MgW2Ta8 [C2/m]
functional: ML-DFT-r2SCAN
volume: 17.7 Å³/atom